# Output of a DFT surrogate (not first-principles results)

With ML-DFT (r2SCAN), we obtain for a (10-17)-oriented surface of KNb(PO4)2 (R-3m) (from the bulk band edges) an IP of 8.28 eV.